Calculated results with some random noise added

With approximate HSE06, we obtain for the (Ta<sub>Zr</sub> + Sc<sub>Zr</sub>) complex in monoclinic ZrO<sub>2</sub> (P2<sub>1</sub>/c, No. 14) a trap level E<sub>t</sub> − E<sub>v</sub> (0/−) of 5.01 eV.
Calculations on the (V<sub>W</sub> + Nb<sub>W</sub>) complex in 2H-WSe<sub>2</sub> (P6<sub>3</sub>/mmc, No. 194) with approximate HSE06 yield a trap level E<sub>t</sub> − E<sub>v</sub> (2−/3−) of 0.96 eV.
Calculations on Hf on Y's site next to Zr on Y's site in cubic Y2O3 (Ia-3) with approximate HSE06 yield a pair binding energy (energy released on pairing) for (Hf<sub>Y</sub>–Zr<sub>Y</sub>)<sup>+</sup> from Hf<sub>Y</sub><sup>+</sup> + Zr<sub>Y</sub><sup>0</sup> of -0.64 eV.
With approximate r²SCAN, we obtain for interstitial Ni diffusion in ordered In<sub>0.5</sub>Ga<sub>0.5</sub>As (P-4m2, No. 115) (ordered zinc-blende, neutral) a ΔE<sub>m</sub> for 3D migration of 0.46 eV.
With approximate HSE06, we obtain for the (Mn<sub>Ga</sub> + Cd<sub>Ga</sub>) complex in α-GaN a trap depth E<sub>c</sub> − E<sub>t</sub> (0/−) of 2.15 eV.
With approximate HSE06, we obtain for C on O's site next to Ga on Hf's site in HfZrO4 (Pc) (an ordered alloy) a trap level E<sub>t</sub> − E<sub>v</sub> (+/3−) of 3.92 eV.
Calculations on the (N<sub>C</sub> + Cl<sub>C</sub>) complex in 4H-SiC with approximate HSE06 yield a trap level E<sub>t</sub> − E<sub>v</sub> (0/−) of 3.17 eV.
Calculations on the (N<sub>i</sub> + Y<sub>Al</sub>) complex in wurtzite AlN with approximate HSE06 yield a trap level E<sub>t</sub> − E<sub>v</sub> (−/3−) of 4.94 eV.